Estimated by a model fitted to DFT

When monoclinic Zn<sub>3</sub>Mo<sub>2</sub>O<sub>9</sub>(001) covered by rhombohedral Pt<sub>2</sub>Te<sub>3</sub>(0001) is calculated with surrogate r²SCAN+rVV10 (remark: this method failed a lab check: work of separation), the ideal work of separation (W<sub>sep</sub>) is 0.29 J/m^2.
When rhombohedral MgCN<sub>2</sub>(01-12) covered by tetragonal Ba<sub>2</sub>ZrS<sub>4</sub>(001) is calculated with surrogate r²SCAN+rVV10, the ideal work of separation (W<sub>sep</sub>) is 0.73 J/m^2.
When orthorhombic Cu<sub>2</sub>SnTe<sub>3</sub>(010) covered by cubic Ti<sub>2</sub>C(100) is calculated with surrogate r²SCAN+rVV10, the ideal work of separation (W<sub>sep</sub>) is 2.13 J/m^2.
When R-3m Al4C3(0001) on P-3m1 Ba3MgNb2O9(0001) is calculated with surrogate r²SCAN+rVV10, the ideal work of separation (W<sub>sep</sub>) is 1.19 J/m^2.
We ran surrogate r²SCAN+rVV10 on trigonal PtSe<sub>2</sub>(0001) covered by monoclinic TaAs<sub>2</sub>(20-1) and found that its ideal work of separation (W<sub>sep</sub>) is 0.55 J/m^2.
When hexagonal Pt<sub>2</sub>Si<sub>3</sub>(0001) covered by tetragonal Nb<sub>3</sub>B<sub>2</sub>(111) is calculated with surrogate r²SCAN+rVV10, the ideal work of separation (W<sub>sep</sub>) is 3.79 J/m^2.
We ran surrogate r²SCAN+rVV10 on orthorhombic GdGaO<sub>3</sub>(100) covered by cubic VRh<sub>3</sub>(110) (remark: this method failed a lab check: work of separation) and found that its ideal work of separation (W<sub>sep</sub>) is 2.9 J/m^2.
We ran surrogate r²SCAN+rVV10 on cubic Ag<sub>3</sub>PO<sub>4</sub>(110) covered by tetragonal AgGaS<sub>2</sub>(101) and found that its ideal work of separation (W<sub>sep</sub>) is 0.81 J/m^2.
When R-3m CuGaO2(01-12) on I41/amd TiO2(101) is calculated with surrogate r²SCAN+rVV10, the ideal work of separation (W<sub>sep</sub>) is 0.63 J/m^2.
We ran surrogate r²SCAN+rVV10 on Pnma SrH2(001) on R-3m Sb2Te3(0001) and found that its ideal work of separation (W<sub>sep</sub>) is 0.36 J/m^2.
We ran surrogate r²SCAN+rVV10 on rhombohedral KLaO<sub>2</sub>(0001) covered by cubic PbSe(100) and found that its ideal work of separation (W<sub>sep</sub>) is 0.27 J/m^2.
We ran surrogate r²SCAN+rVV10 on P63/mmc La(0001) on Pm-3m TaIr3(100) and found that its ideal work of separation (W<sub>sep</sub>) is 4.22 J/m^2.
We ran surrogate r²SCAN+rVV10 on TiSi<sub>2</sub>(010) [Cmcm] covered by tetragonal FePd(001) and found that its ideal work of separation (W<sub>sep</sub>) is 4.7 J/m^2.
We ran surrogate r²SCAN+rVV10 on cubic Nb(110) covered by rhombohedral Ni<sub>3</sub>Se<sub>2</sub>(01-12) and found that its ideal work of separation (W<sub>sep</sub>) is 2.98 J/m^2.
When orthorhombic K<sub>2</sub>PtS<sub>2</sub>(011) covered by hexagonal PtSn(10-11) is calculated with surrogate r²SCAN+rVV10 (remark: this method failed a lab check: work of separation), the ideal work of separation (W<sub>sep</sub>) is 0.86 J/m^2.
We ran surrogate r²SCAN+rVV10 on cubic Pt(100) covered by orthorhombic Ta<sub>3</sub>S<sub>2</sub>(010) and found that its ideal work of separation (W<sub>sep</sub>) is 1.76 J/m^2.